# Predictions of a model fitted to DFT for real and hypothetical materials (not simulated directly)

ML-r2SCAN+rVV10 run on P21/c Bi2O3(10-1) on R-3m LaCuO2(01-12), fit 2 finished: interface dipole = -0.11 eV
ML-r2SCAN+rVV10 run on Si2CSe2 (P1) finished: cohesive energy = 4.85 eV/atom